# Properties predicted by machine learning for materials that may not exist

Calculations on a-HfO2 covered by crystalline MoV, with 7 interfacial O atoms per nm² with ML-DFT-r2SCAN (remark: a learned potential made the glass; this method failed a lab check) yield an effective work function (EWF) of 4.35 eV.